# Properties predicted by machine learning for known or invented materials

With an ML model of a dielectric-dependent hybrid+SOC, we obtain for the junction between Ba0.5Ca0.5SnO3 and Ba0.5Ca0.5TiO3 (substrate: Y0.5Bi0.5ScO3(001)) (remark: this method failed a lab check) a conduction-band edge of Ba0.5Ca0.5TiO3 above that of Ba0.5Ca0.5SnO3 of 0.04 eV.

Calculations on AgBa3Cu7S10W (I222) (temperature: 300) with ML-r2SCAN+rVV10 yield a κL (avg., isotopically pure, 300 K, r2SCAN-BTE) of 0.57 W/m·K.